The numbers that follow are not calculations or measurements: all are machine-learned estimates of what the specified method would give. Some random noise has been added.

Our ML-predicted HSE06 estimate of the binding energy (drop in energy from two distant neutral defects to one neutral pair) for a pair of adjacent defects in hexagonal La2O3 comprising Zr at an interstitial site and one H atom in an interstitial position is 1.41 eV.
Evaluating the binding energy (energy released when two neutral defects form a neutral pair) for the first-neighbour pair formed by Pd at a site normally held by Si and a single Li interstitial in Si (Fd-3m) with ML-predicted HSE06 gives 1.6 eV.
With the ML-predicted r2SCAN functional, the energy of segregation (dopant at the optimal interface site minus dopant in the semiconductor) for one Ru atom in an interstitial position where Yb meets Si(001) (remark: an idealized interface) works out to about -1.6 eV.
For ZrGe2 (C49) on Ge(001) with P substituting for Ge at the interface (remark: an idealized interface), ML-predicted r2SCAN gives the interface segregation energy (lowest-energy interface site minus semiconductor bulk site) as -0.9 eV.
Here the bulk-to-interface transfer energy (dopant energy at the best interface site minus that in the semiconductor) for the Ti_i defect at the interface between YSi (CrB type) and Ge(110) (remark: an idealized interface) is given by ML-predicted r2SCAN as -2.65 eV.
